Values estimated by a neural network for known or invented materials

[ML-DFT-r2SCAN] orthorhombic MgTiSn₂ [Pmmm, No. 47]: magnetization M = 0.00 Bohr magnetons per atom
[ML-DFT-r2SCAN] tetragonal La₃Sc₂Mg [P4/mmm, No. 123]: magnetization M = 0.00 Bohr magnetons per atom
[ML-r2SCAN+rVV10] Hg3Ge4 [P-3m1]: magnetization M = 0.00 Bohr magnetons per atom
[ML-DFT-r2SCAN] Ca3Zn4Ge3 [P4/mmm]: magnetization M = 0.00 Bohr magnetons per atom
[ML-DFT-r2SCAN] orthorhombic Ba₃Nb₄O₁₂F₂ [Imma, No. 74]: magnetization M = 0.00 Bohr magnetons per atom
[ML-DFT-r2SCAN] triclinic Li₄ErUC₂S₈ [P1, No. 1] (remark: 4f moments left out): magnetization M = 0.03 Bohr magnetons per atom
[ML-DFT-HSE06] BaSi2O2N2 [P21/c]: magnetization M = 0.00 Bohr magnetons per atom
[ML-DFT-r2SCAN] orthorhombic Np₈Ni₇Sb₇AsPt [Pnma, No. 62]: magnetization M = 0.00 Bohr magnetons per atom
[ML-r2SCAN+rVV10] tetragonal Nd₂Dy₂Y₄BiO₃ [I4/mmm, No. 139] (remark: 4f moments left out): magnetization M = 0.00 Bohr magnetons per atom
[ML-DFT-r2SCAN] Cd(NH3)I2 [R3m]: magnetization M = 0.00 Bohr magnetons per atom
[ML-DFT-r2SCAN] SrAl3Ge2 [P-3m1]: magnetization M = 0.00 Bohr magnetons per atom
[ML-r2SCAN+rVV10] trigonal CuCoAuSe₃ [P-3m1, No. 164]: magnetization M = 0.00 Bohr magnetons per atom